TiHfBa2N4 (P4mm, No. 99) / ML-r2SCAN / static dielectric constant ε_0: 27.7
crystalline Ti3Nb–a-HfO2 interface, interfacial oxygen 2 nm⁻² / ML-r2SCAN (remark: a learned potential made the glass; this method failed a lab check) / EWF: 3.63 eV